ML estimates for real and hypothetical materials (not calculations):

ML-r2SCAN+rVV10 predicts that ZrIn₂(1 3 1) [Fddd, No. 70] has a workfunction of 4.23 eV.

an ML model of the study of a defect (r2SCAN, against HSE06's band edges, with one trapped carrier's self-interaction removed) predicts that H at an interstitial site in Sr₃Ga₃SbSi₂O₁₄ [P321, No. 150] (remark: further charges may be stable) has a defect formation enthalpy at mid-gap E_F under the growth conditions most favourable to the defect of 0.45 eV.

ML-r²SCAN predicts that CsC₂O₂ [C2/m, No. 12] has a hole effective mass m_h* of 6.9 mₑ.

ML-r²SCAN predicts that LaZnAl₃(1 0 1) [I-4m2, No. 119] has an energy of oxygen adsorption with the regularized-restored SCAN (r²SCAN) functional of -2.16 eV.

ML-r2SCAN+D3 predicts that amorphous Ge₀.₅₁Se₀.₄₁Si₀.₀₈ (remark: a learned potential made the glass) has a form. energy of -0.08 eV/atom.

an ML model of the study of a defect (r2SCAN, against HSE06's band edges) gives Cu at an interstitial site in Ca₃Ga₃NbSn₂O₁₄ [R3, No. 146] (remark: further charges may be stable) a defect formation enthalpy at mid-gap E_F under the growth conditions most favourable to the defect of 1.13 eV.

ML-RPBE gives ThHf₄N₆(0 1 0) [Cmcm, No. 63] a hydrogen adsorption energy calculated with the RPBE functional of -0.64 eV.

ML-r2SCAN+rVV10 predicts that Zn₂AuSbO₆ [P4₂/mmc, No. 131] has a ΔE_f of -1.17 eV/atom.

ML-r2SCAN+rVV10 predicts that amorphous Zn₀.₈₃Sn₀.₁₁Ga₀.₀₆O₁.₁₄ (remark: a learned potential made the glass) has a mass density of 5.73 g/cm^3.

ML-r²SCAN predicts that Rb₂SbF₇ [P1, No. 1] has an estimated band gap of 5.01 eV.

ML-r2SCANh predicts that Ba₂CrMoO₈ [R3, No. 146] has an estimated band gap of 3.98 eV.

ML-r2SCAN with hybrid band edges predicts that Si with an a-Al₀.₅La₀.₅O₀.₉₁N₀.₃₉ overlayer (remark: a learned potential made the glass; this method failed a lab check) has an electron injection barrier of 1.33 eV.